Task: estimate the ML-r²SCAN+rVV10 result for the (-111) surface of C10H7BF2N2O2 (P-1) (from the bulk band edges).
Answer: E_vac − E_VBM 5.94 eV

Task: estimate the ML-r²SCAN with hybrid band edges result for an a-Y0.7Hf0.3O1.65/MoSe2 monolayer gate stack (remark: a learned potential made the glass; this method failed a lab check).
Answer: ΔE_c (barrier for electrons) 2.89 eV

Q: What does ML-DFT (r2SCAN) give for crystalline Nb3Au/a-ZrO2, with 4.5 O/nm² at the interface (remark: a learned potential made the glass)?
A: The work of separation W_sep without relaxation is 3.30 J m⁻².

Task: estimate the ML-DFT (r2SCAN) result for a (10-14)-oriented surface of UCo5 (R-3m, #166).
Answer: surface energy σ 2.21 J m⁻²